Estimates for ideal, clean interfaces

According to surrogate r2SCAN+rVV10, a MgAl₂O₄(110) (Fd3̄m)/Ba₃V₂O₈(011̄2) (R3̄m) stack has a work per unit area to separate the interface into two free surfaces of 1.48 J/m². According to surrogate r2SCAN+rVV10, a LaMg₂(111) (Fd3̄m)/HgIn(101̄4) (R3̄m) stack has a work per unit area to separate the interface into two free surfaces of 2.24 J/m².